These calculated values have been blurred a little, so none is exact

[approximate r2SCAN] La2O3, interstitial As atom [+3], hexagonal (remark: The lowest form's or the saddle's largest moves, in the smaller cell and then in HSE06, add up to over 0.8 Å, so HSE06's value is less sure): migration barrier (within the (0 0 1) plane) = 1.74 eV